Approximate values from a learned model for possibly hypothetical materials (not simulated directly)

K2FeBr5 (space group No. 44) by ML-r²SCAN+U+rVV10 shifted to the HSE06 gap -> Δn (long-wavelength limit) 0.026
Lu2ZrAgSe4S2N (space group No. 14) by ML-r²SCAN shifted to the HSE06 gap -> Δn (long-wavelength limit) 0.23
Ca7H12F2 (space group No. 174) by ML-r²SCAN shifted to the HSE06 gap -> Δn (long-wavelength limit) 0.020
Ba2YPaO6 (space group No. 14) by ML-r²SCAN shifted to the HSE06 gap + SOC -> Δn (long-wavelength limit) 0.009
K3Sc(BO3)2 (space group No. 164) by ML-r²SCAN shifted to the HSE06 gap -> Δn (long-wavelength limit) 0.05
GaSnF7 (space group No. 20) by ML-r²SCAN+U shifted to the HSE06 gap -> Δn (long-wavelength limit) 0.013
Na2Ge2O5 (space group No. 61) by ML-r²SCAN shifted to the HSE06 gap -> Δn (long-wavelength limit) 0.014
GeIBr (space group No. 62) by ML-r²SCAN+rVV10 shifted to the HSE06 gap -> Δn (long-wavelength limit) 0.24
K3Sb3ZrS8 (space group No. 166) by ML-r²SCAN shifted to the HSE06 gap -> Δn (long-wavelength limit) 0.6
TmWS4Br (space group No. 2) by ML-r²SCAN shifted to the HSE06 gap -> Δn (long-wavelength limit) 0.18
Cs3P2I9 (space group P63/mmc) by ML-r²SCAN+rVV10 shifted to the HSE06 gap -> Δn (long-wavelength limit) 0.05
Sc3ZnIn3Pt3S13 (space group No. 7) by ML-r²SCAN+rVV10 shifted to the HSE06 gap -> Δn (long-wavelength limit) 0.16
KRhSeS (space group Pmn21) by ML-r²SCAN shifted to the HSE06 gap -> Δn (long-wavelength limit) 0.7
C4Na12CuN10O2 (space group No. 14) by ML-r²SCAN+rVV10 shifted to the HSE06 gap -> Δn (long-wavelength limit) 0.26
Li2Y3Sc8ReN14 (space group No. 1) by ML-r²SCAN shifted to the HSE06 gap -> Δn (long-wavelength limit) 0.09
Tl2TcI2Br4 (space group C2/m) by ML-r²SCAN+rVV10 shifted to the HSE06 gap -> Δn (long-wavelength limit) 0.09
Na3Y4SbP2O15 (space group No. 12) by ML-r²SCAN shifted to the HSE06 gap -> Δn (long-wavelength limit) 0.021
K2Hf(NH2)6 (space group No. 167) by ML-r²SCAN shifted to the HSE06 gap -> Δn (long-wavelength limit) 0.027
KSm2Ga5Ag4Te13 (space group No. 63) by ML-r²SCAN+rVV10 shifted to the HSE06 gap -> Δn (long-wavelength limit) 0.08
CdIBr (space group Pnma) by ML-r²SCAN shifted to the HSE06 gap + SOC -> Δn (long-wavelength limit) 0.07
BaIn4O7 (space group No. 15) by ML-r²SCAN+U shifted to the HSE06 gap -> Δn (long-wavelength limit) 0.03
Mg2TaPt3Sb3 (space group No. 9) by ML-r²SCAN shifted to the HSE06 gap -> Δn (long-wavelength limit) 0.06
NpI2Cl2 (space group No. 65) by ML-r²SCAN+rVV10 shifted to the HSE06 gap -> Δn (long-wavelength limit) 0.3
C11H10Br4O (space group No. 41) by ML-r²SCAN+rVV10 shifted to the HSE06 gap -> Δn (long-wavelength limit) 0.21